Neural-network predictions for possibly hypothetical materials:

crystal, space group, case, functional, remark, result
Cu2CdGeTe2S2, C2, interstitial H, ML-HSE06 hybrid DFT, further charges may be stable, (+/0) CTL above the VBM 0.9 eV
amorphous Nd0.9Ho0.1O1.29N0.14 on GaN, -, -, ML-r²SCAN with hybrid band edges, a learned potential made the glass; this method failed a lab check; 4f levels left out, CBO (barrier for electrons) 1.1 eV
Ni₅As₄O₁₆, P1̄, -, ML-r²SCAN+U, -, hole effective mass m_h* 11 m_0
Hf₂Ga₃ on top of 4H-SiC (0001̄), -, -, ML-r2SCAN meta-GGA, -, interface energy per unit area 1.7 J m-2
Y8P3NS4, R-3m, -, ML-r2SCAN meta-GGA, -, estimated bandgap energy 0.0 eV
Cu₃Au (111)/TiC (110) (rock salt type), -, -, ML-r²SCAN+rVV10, this method failed a lab check, work of separation 3.3 J m-2
NbS₂Br₂ bilayer (space group No. 12), -, -, ML-r²SCAN+rVV10, this method failed a lab check, work of separation 0.22 J m-2
La4RhPtTe2, P31m, -, ML-r2SCAN meta-GGA, -, resistivity ρ at 300 K 95 μΩ·cm
La2GeTe4, R-3m, (01-15) surface, ML-r²SCAN+rVV10, -, ionization potential 4.9 eV
"crystalline NbPt/ZrO₂, with 7 O/nm² at the interface", -, -, ML-r2SCAN meta-GGA, a learned potential made the glass, unrelaxed W_ad 3.6 J m-2
bilayer WSiTe₃, -, -, ML-r²SCAN+rVV10, this method failed a lab check, work of separation 0.31 J m-2
InPSe₃S, P1, at 300 K, ML-r²SCAN+rVV10, -, lattice thermal conductivity κ_pure of isotopically pure material 2.5 W m⁻¹ K⁻¹
V₂Co₃O₈, Cmce, (130) facet, ML-r²SCAN+U, -, ionization potential 6.8 eV
SnSr₃Te₄, I4̄3m, F substituting for Te (F_Te), "an ML model of the study of a defect (r²SCAN, against HSE06's band edges, with one trapped carrier's self-interaction removed)", further charges may be stable, "defect formation energy E_f (E_F at midgap, most favorable chemical potentials) 1.7 eV"
Mn5Te4Se, C2/m, (31-2) surface, ML-r2SCAN meta-GGA, -, surface energy σ 0.3 J m-2
In0.75Ga0.25As/In0.5625Al0.4375Sb on InAs(001), -, -, ML-HSE06+SOC, this method failed a lab check, valence band step from In₀.₅₆₂₅Al₀.₄₃₇₅Sb to In₀.₇₅Ga₀.₂₅As -0.5 eV
Cu2MgSnSe4, I-42m, "(001) surface, from the bulk band edges", ML-r²SCAN+rVV10, -, ionization potential 5.0 eV
Sr₃P₂O₈, R3̄m, "vanadium substituting for O, in the growth that favours it most", ML-r²SCAN with HSE06 band edges, further charges may be stable, midgap formation energy 3.5 eV
CuPtCaGe₂, I4̄m2, (001) facet, ML-RPBE, -, energy of hydrogen adsorption with the revised Perdew–Burke–Ernzerhof (RPBE) functional 0.0 eV
VZr₂Se₄, C2/m, -, ML-r2SCAN meta-GGA, -, Drude plasma energy ħΩ_p 2.1 eV
K4PaSbPt2O12, Fm-3m, -, ML-r2SCAN meta-GGA, -, estimated bandgap energy 0.0 eV
InOs/HfO₂, -, -, ML-r2SCAN meta-GGA, a learned potential made the glass, unrelaxed W_ad 0.5 J m-2
SrMn(SeO4)2, R-3, -, ML-r²SCAN+U and HSE06, -, electronic contribution to the dielectric constant 3.1
WMo₃Zn₉Ca₃O₂₄, R3̄, vacant O site (Va_O), ML-HSE06 hybrid DFT, further charges may be stable, (+/0) CTL above the VBM 3.5 eV
"I-42m Cu2ZnSiTe4(001) on F-43m GaAs(100), fit 2", -, -, ML-r²SCAN+rVV10, this method failed a lab check, work of separation 1.2 J m-2
TiN (001)/MoSi₂ (101) (molybdenum disilicide type), -, -, ML-r²SCAN+rVV10, this method failed a lab check, work of separation 1.8 J m-2
IrO₂ (110)–MoSi₂N₄ monolayer interface, -, -, ML-r²SCAN+rVV10, -, work per unit area to rigidly separate the interface 0.5 J m-2
Gd2(GeN2)NI, Cmmm, (201) surface, ML-r2SCAN meta-GGA, -, ionization potential 4.6 eV
"In₀.₆₈₇₅Ga₀.₃₁₂₅As₀.₇₅P₀.₂₅/InGaAs (In fraction 0.625) heterostructure, coherently strained to (001)-oriented InP", -, -, ML-HSE06+SOC, this method failed a lab check, valence band step from In₀.₆₂₅Ga₀.₃₇₅As to In₀.₆₈₇₅Ga₀.₃₁₂₅As₀.₇₅P₀.₂₅ -0.1 eV
Mo₃Nb₃N, Fd3̄m, "N diffusion via vacancies, path: the easiest", ML-r²SCAN on a learned potential's paths, -, activation energy for migration 3.1 eV
CsHf₂Si₂BiO₁₀, P1̄, -, ML-r2SCAN meta-GGA, -, bulk modulus K 76 GPa
BMg₂FeO₆, R3, -, ML-r²SCAN+U, -, electron band mass 6 m_0